Estimates for ideal, clean interfaces

Bi2MgO6(110) (P4_2/mnm) on SnO2(110) (P4_2/mnm) | surrogate r2SCAN+rVV10 | work of interfacial separation 2.77 J m-2